Learned estimates of DFT results for possibly hypothetical materials:

[ML-r2SCAN] Ga3Ba7PN (Pnma, no. 62): formation energy from the elements = -0.6 eV atom⁻¹